Estimates for ideal, clean interfaces

ML-r2SCAN+rVV10 gives HfB2(0001) [P6/mmm] covered by ZrTe(10-10) [P-6m2] an ideal work of separation of 2.6 J m-2. ML-r2SCAN+rVV10 predicts that P63/mcm Hf5Si3(0001) on P63/mmc V2AlC(0001) has an ideal work of separation of 4.8 J m-2. ML-r2SCAN+rVV10 predicts that I4/mmm Pt2Si(112) on P63/mmc YCuO2(11-20) (remark: this method failed a lab check: work of separation) has an ideal work of separation of 1.3 J m-2. ML-r2SCAN+rVV10 predicts that ZrO2(11-1) [P2_1/c] covered by HoN(100) [Fm-3m] has an ideal work of separation of 1.3 J m-2. ML-r2SCAN+rVV10 predicts that Cu(110) [Fm-3m] covered by YSi2(11-20) [P6/mmm] has an ideal work of separation of 2.5 J m-2. ML-r2SCAN+rVV10 gives P-421c Pd4S(110) on Pm-3m YbHg(100) an ideal work of separation of 3.7 J m-2. ML-r2SCAN+rVV10 predicts that Ru4Si3(001) [Pnma] covered by NbC(100) [Fm-3m] has an ideal work of separation of 2.9 J m-2. ML-r2SCAN+rVV10 predicts that Zr2Se(110) [Pnnm] covered by Ni3Se2(11-20) [R32] has an ideal work of separation of 3.5 J m-2. ML-r2SCAN+rVV10 predicts that Fm-3m HoS(100) on P6/mmm NbAu2(10-11) has an ideal work of separation of 2 J m-2. ML-r2SCAN+rVV10 predicts that P4/mmm NbIr(100) on I4/mcm W5Si3(110) has an ideal work of separation of 5 J m-2.